Properties predicted by machine learning for possibly hypothetical materials:

Calculations on Ba2NdInO5 (space group Cm) with ML-HSE06 yield an electronic permittivity of 3.82.